These calculated values have been blurred a little, so none is exact

monoclinic HfO2, Ba substituting for Hf paired with substitutional Ca on the Hf site at nearest-neighbour distance | approximate HSE06 (remark: the host may rearrange around Ba_Hf–Ca_Hf(+1); a lower state of Ba_Hf–Ca_Hf(+1) may be missing; the host may rearrange around Ba_Hf–Ca_Hf(0)) | +1/0 level, VBM-referenced 1.36 eV
monoclinic ZrO2, N_O-Ti_Zr complex | approximate HSE06 | position of the -1/-2 level above the VBM 3.55 eV